# Values estimated by a neural network (not simulated directly)

ML-DFT (r2SCAN) gives Rh3Co5 (space group Pm-3m) a bulk modulus of 219 GPa.